Estimates, from a fitted model

"Ga1.4Sb0.6Cu","ML-estimated melting point","680 kelvin"